Surrogate-model predictions

ML-estimated r²SCAN+rVV10 gives Pmmn RuB2(110) on P-4m2 Ga2AsP(112) [zincblende (110)] (remark: this method failed a lab check: work of separation) a work of separation W_sep of 2.12 J/m^2.
ML-estimated r²SCAN+rVV10 predicts that an ErAs(100) (Fm3̄m)/InGaO₃(0001) (P6₃/mmc) junction (remark: this method failed a lab check: work of separation) has a work of separation W_sep of 1.21 J/m^2.
ML-estimated r²SCAN+rVV10 gives P63/mmc Hf(0001) on P6/mmm LaGa2(0001) a work of separation W_sep of 3.42 J/m^2.
ML-estimated r²SCAN+rVV10 gives P63/mmc Hf(10-10) on R-3m KLaO2(10-14) (remark: this method failed a lab check: work of separation) a work of separation W_sep of 1.2 J/m^2.
ML-estimated r²SCAN+rVV10 predicts that Fm-3m BaSe(100) on P4/nmm NdOCl(001) has a work of separation W_sep of 0.26 J/m^2.
ML-estimated r²SCAN+rVV10 predicts that a NbGe₂(0001) (P6₂22)/Sb(0001) (R3̄m) junction has a work of separation W_sep of 1.15 J/m^2.
ML-estimated r²SCAN+rVV10 gives an Ag(100) (Fm3̄m)/VRh₃(100) (Pm3̄m) junction a work of separation W_sep of 3.39 J/m^2.
ML-estimated r²SCAN+rVV10 predicts that a W(100) (Im3̄m)/Tm(101̄0) (P6₃/mmc) junction has a work of separation W_sep of 3.86 J/m^2.